Rough figures, taken from calculations and perturbed at random

* monoclinic HfO2, Sn on the Hf site complexed with Cu in an interstitial position (Sn_Hf–Cu_i): approximate DFT-HSE06 (remark: some electrons of Sn_Hf–Cu_i(-3) may be the host's own; the host may rearrange around Sn_Hf–Cu_i(-3)) binding energy of the complex (> 0 is attractive) for Fermi energy at the conduction band edge -0.09 eV
* β-Ga2O3 [C2/m], Ge on Ga's site next to Zr on Ga's site: approximate DFT-HSE06 binding energy of the complex (> 0 is attractive) for Ge_Ga^1+ + Zr_Ga^1+ -> (Ge_Ga-Zr_Ga)^2+ -0.34 eV
* wurtzite ZnO [P6_3mc, No. 186], Li on the Zn site complexed with a Zn monovacancy (LiZn–VZn): approximate DFT-HSE06 (remark: Li_Zn–v_Zn(+1) can rearrange into a lower defect; a level of Li_Zn(0) may be missing; Li_Zn probably holds its hole too weakly here) binding energy of the complex (> 0 is attractive) for Fermi energy at the valence band edge 0.68 eV
* c-Si, substitutional Pt atom complexed with a substitutional S atom (PtSi–SSi): approximate DFT-HSE06 binding energy of the complex (> 0 is attractive) for Fermi energy at the conduction band edge 1.65 eV